Estimates from a network trained on simulations (not simulated directly):

ML-r²SCAN+rVV10 gives amorphous Nb75Ga18Ti7 oxide (remark: a learned potential made the glass) a modulus of elasticity in tension of 71 GPa.